These calculated values have been blurred a little, so none is exact.

If approximate r2SCAN+rVV10 is used for the Ga(010)–1L-Sb$_2$Te$_3$ interface, the resulting unrelaxed work of separation is about 0.7 J/m².
Property: unrelaxed work of separation; system: the crystalline Ir$_3$Os/a-ZrO$_2$ interface (remark: a learned potential made the glass); approximate r²SCAN value: about 1.71 J/m².
Method: approximate r²SCAN; property: unrelaxed work of separation; structure: the crystalline RhRu/a-ZrO$_2$ interface (remark: a learned potential made the glass); value: about 1.1 J/m².
Property: unrelaxed work of separation; system: the Pb(111)–1L-α-In$_2$Se$_3$ (octahedral In down) interface; approximate r2SCAN+rVV10 value: about 0.35 J/m².
Modelling the Ti(11$\bar{2}$0)–1L-SnS$_2$ interface (remark: the sheet didn't stay whole) with approximate r2SCAN+rVV10, one finds that the unrelaxed work of separation is about 10.52 J/m².
In the approximate r2SCAN+rVV10 description of the Al(110)–1L-GaTe interface, the unrelaxed work of separation is about 0.05 J/m².
Note that the approximate r²SCAN unrelaxed work of separation for the crystalline Au/a-Al$_2$O$_3$ interface (remark: a learned potential made the glass) is 0.4 J/m².
The short answer is that the approximate r2SCAN+rVV10 unrelaxed work of separation for the Bi(01$\bar{1}$2)–1L-PbI$_2$ interface is about 0.3 J/m².
The table lists the approximate r2SCAN+rVV10 unrelaxed work of separation for monolayer arsenene on Pd(100) as about 2.6 J/m².
When the TiS$_2$–1L-MoTe$_2$ interface is treated with approximate r2SCAN+rVV10, the unrelaxed work of separation is 1.0 J/m².
Estimated unrelaxed work of separation for the NbV/a-Al$_2$O$_3$ interface (remark: a learned potential made the glass) (approximate r²SCAN): about 2.53 J/m².
